# A fitted model's guesses for real and hypothetical materials

When LiErPo3Sb3Cl7 in P-1, triclinic is calculated with ML-r2SCAN+rVV10, the effective mass of a hole (m*_h) is 0.48 m₀.
When Al–Y–Si–Ti–O glass (18.5 at.% Al, 12.7 at.% Y, 5.4 at.% Si, 1.9 at.% Ti and 61.5 at.% O) is calculated with an ML model of a learned potential, the density (d) is 3.70 g/cm^3.
When F replacing O in BaLaPO5 in P3221, trigonal (at the defect's most favorable μ limit) is calculated with ML-r2SCAN with HSE06 band edges (remark: further charges may be stable), the formation energy with the Fermi level at midgap is 0.35 eV.
When monolayer SnS2 on Sb(0001) is calculated with ML-r2SCAN+rVV10 with HSE06 band edges (remark: this method failed a lab check), the Schottky barrier to the conduction band is 0.21 eV.
When Ca5Sc(010) surface in Cmcm, orthorhombic is calculated with ML-LDA, the work function Φ is 3.03 eV.
We ran an ML model of a dielectric-dependent hybrid with spin–orbit coupling on β-Al0.5In0.5GaO3/β-Al1.25In0.5Ga0.25O3 on β-Al0.75Ga1.25O3(−201) (remark: this method failed a lab check) and found that its band offset VBM(first layer) − VBM(second layer) is 0.32 eV.
We ran ML-r2SCAN+rVV10 with HSE06 band edges on the BiFeO3(11-20)/MgTe(10-10) heterointerface and found that its band offset VBM(film) − VBM(substrate) is -1.55 eV.
We ran ML-r2SCAN on Rh2Al2Bi in Immm, orthorhombic and found that its intrinsic resistivity at 300 K is 19.0 μΩ cm.
We ran ML-r2SCAN with HSE06 band edges on YPb3 on BAs(001) (remark: this method failed a lab check) and found that its Schottky barrier to the conduction band is 1.13 eV.
When Sc2Hf3Se7S(010) surface in Cm, monoclinic is calculated with ML-RPBE, the ΔE_N (RPBE) is -0.01 eV.
We ran ML-r2SCAN on Na2YReN4(100) surface in I212121, orthorhombic (from the bulk band edges) and found that its IP is 4.16 eV.
We ran ML-r2SCAN on Ba2InSn4Pt6Rh in Cm, monoclinic and found that its E_f is -0.70 eV per atom.
We ran ML-HSE06 with spin–orbit coupling on a ZnS0.375Se0.625/Al0.25Ga0.75P heterostructure grown on Si(110) (remark: this method failed a lab check) and found that its band offset VBM(first layer) − VBM(second layer) is -0.46 eV.
When CaTiPd6 in P4/mmm is calculated with ML-r2SCAN, the G is 55 GPa.
When amorphous SiO2/HfO2 with a mixed-oxide dipole layer (50% Dy, 50% Ge) is calculated with ML-r2SCAN (remark: a learned potential made the glass; this method failed a lab check; the HfO2 is largely crystalline), the shift in threshold voltage is -0.199 V.
When CsRb2Ho9Te15 in Pmn21 is calculated with ML-r2SCAN+rVV10, the bulk elastic modulus is 31.4 GPa.
When the Ta–W antisite pair in KTaW2Si6N12 in P-62m, hexagonal (charge: 0) is calculated with ML-r2SCAN, the formation energy of a pair of neighbouring anti-site defects is -0.22 eV.
When HoTmO3 in R3c, rhombohedral (temperature: 300) is calculated with ML-r2SCAN, the direction-averaged phonon thermal conductivity of the isotopically pure crystal at 300 K from the Boltzmann transport equation with r2SCAN is 13.3 W/(m·K).
When Si–Ta–Sc–O glass (15.3 at.% Si, 9 at.% Ta, 9 at.% Sc and 66.7 at.% O) is calculated with an ML model of a learned potential, the density (d) is 4.09 g/cm^3.
When the Hf3Be/HfO2 interface, interfacial oxygen 7 nm⁻² is calculated with ML-r2SCAN (remark: a learned potential made the glass; this method failed a lab check), the effective metal work function is 3.49 eV.
When SrCa2V2O8(0001) surface in R-3, rhombohedral (from the bulk band edges) is calculated with ML-HSE06, the IP is 6.17 eV.
We ran ML-r2SCAN on SrCdB8O14 in Pmn21, orthorhombic and found that its G is 106 GPa.
When La3O2Cu in P21/m is calculated with ML-r2SCAN, the estimated bandgap is 0.00 eV.
We ran ML-r2SCAN on La5Ag4Au in P4/mmm, tetragonal and found that its G is 18.2 GPa.